Neural-network predictions for materials that may not exist (not calculations).

Task: estimate the ML-r²SCAN+rVV10 result for In₀.₅₁Zn₀.₄₁Sn₀.₀₈O₁.₃₃₅ glass (remark: a learned potential made the glass).
Answer: mass per unit volume 6.46 g cm⁻³

Q: What does ML-r²SCAN give for BiV₄Se₈ (R3̄m)?
A: The predicted band gap Eg is 0.00 eV.

Q: What does ML-r²SCAN+rVV10 with HSE06 band edges give for Sn on Cd's site in CdZnSe2 (I-42d) (remark: further charges may be stable)?
A: The donor level (+1/0) above Ev is 1.40 eV.

Q: What does ML-r²SCAN give for the (101) surface of BaLaAu3 (Cmcm)?
A: The surface energy is 0.67 J m-2.

Task: estimate the ML-r²SCAN result for LaIr₂Ga₅ (Immm).
Answer: G-modulus 36.5 GPa

Q: What does ML-HSE06 give for Ca2PbTe3 (I4/mmm)?
A: The high-frequency dielectric constant ε∞ is 9.6.

Q: What does ML-r²SCAN+rVV10 give for single-layer palladium diselenide on a vanadium(110) electrode?
A: The unrelaxed separation energy per unit area is 5.47 J m-2.

Task: estimate the ML-r²SCAN result for a neutral Cu vacancy (V_{Cu}) in Cu₂₁W₁₁Se₄S₄₀ (C2) (Cu-rich chemical potentials).
Answer: ΔEf 1.18 eV